All values below are estimates from a machine-learned model of what the named method would give, not calculations or measurements. Some random noise has been added.

If you need the binding energy E_b for neutral defects (positive means attraction) for the complex formed by Cu in an interstitial position and Pt in an interstitial position in Ga1 P1, ML-hybrid DFT (HSE06) gives 1.2 eV.
System: a complex of one vacancy and one Zn and three B on adjoining lattice sites in Si; functional: ML-hybrid DFT (HSE06); total association energy (energy released when the vacancy and all dopants come together, all species neutral): about 3.5 eV.
If you need the interfacial dopant segregation energy for a single Mn interstitial in the interfacial region of YNi/Ge (110) (remark: an idealized interface), ML-DFT (r2SCAN) gives about -2.52 eV.
As for an interface holding 6.3e14 atoms/cm² of O between Pt₃Sn (111) and PbO (001) (litharge structure) (remark: not checked against measurements), the relaxed adhesion energy (work per area to split the interface, minimized over which surface keeps the impurity) with ML-DFT (r2SCAN) comes out at 0.5 J/m2.
The predicted relaxed work of separation for a layer of Ir (111) on a substrate of Pt-ended PtCoO₂ (0001) (delafossite structure) with 10.4 N atoms per square nanometre sandwiched between them (remark: not checked against measurements), using ML-DFT (r2SCAN), is about 2.2 J/m2.
Result for interstitial B at the junction of amorphous Si₀.₇Ge₀.₃O₂ and Si (100) (remark: an idealized interface; a learned potential made the glass), ML-DFT (r2SCAN) level, best-site segregation energy: -4.0 eV.
At the ML-DFT (r2SCAN) level, the relaxed work of adhesion for the Ru (0001)/SrO (110) (rock salt structure) interface after the addition of 3.6e14 atoms/cm² of O (remark: not checked against measurements) is 0.9 J/m2.
The short answer is that the ML-DFT (r2SCAN) relaxed separation work for Ru (0001) on RuO₂ (101) (rutile structure) with S impurities at 2.1e14 cm⁻² where the two meet (remark: not checked against measurements) is 1.5 J/m2.
For reference, the ML-r2SCAN+rVV10 work of adhesion (energy per area to part the interface into relaxed surfaces, leaving the impurity where the energy is lower) for the NiAl (110)-on-N-ended TaN (11-21) (ε-TaN structure) interface carrying S at 2.9 atoms per nm² (remark: this method has passed no lab check, and failed one on pairs that react) is 1.31 J/m2.
ML-DFT (r2SCAN) predicts the relaxed film-substrate work of separation for the interface between Sn (100) and SnO₂ (101) (rutile structure) containing C at a dose of 6.4e14 cm^-2 (remark: not checked against measurements) to be 0.0 J/m2.
The entry for Ce (111) on PtCoO₂ (11-20) (delafossite structure) with 9.2e14 Zr atoms per square centimetre where the two meet (remark: this method has passed no lab check, and failed one on pairs that react) records the ML-r2SCAN+rVV10 film-substrate work of separation (including relaxation, with the impurity remaining on the surface where it is more stable) as 2.3 J/m2.
Applied to the In (101)/Mo₂C (111) (ζ-Fe2N structure) stack with Al at a dose of 1.1e15 cm^-2 between the layers (remark: not checked against measurements), ML-DFT (r2SCAN) gives the film-substrate work of separation (including relaxation, with the impurity remaining on the surface where it is more stable) as about 1.19 J/m2.
ML-hybrid DFT (HSE06) predicts the pairing energy for neutral defects (positive means attraction) for As on Ti's site next to interstitial Cu in rutile TiO2 (P42/mnm) to be 0.09 eV.
The incremental interstitial binding energy obtained with ML-hybrid DFT (HSE06) for Pd at an interstitial site bound to a vacancy decorated with two B on adjacent substitutional sites in diamond cubic Si (Fd-3m) (remark: all defects neutral) is 3.43 eV.
Method: ML-DFT (r2SCAN); property: film-substrate work of separation (including relaxation, with the impurity remaining on the surface where it is more stable); structure: a layer of Mo (110) on a substrate of ZrN (110) (rock salt structure) with H at a coverage of 2/3 ML sandwiched between them (remark: not checked against measurements); value: 2.6 J/m2.
The ML-hybrid DFT (HSE06) number for the E_b for neutral defects (isolated defects minus complex) of the silver-tantalum pair (Ag_Si–Ta_Si) in zinc-blende SiGe (an ordered alloy) is 1.2 eV.
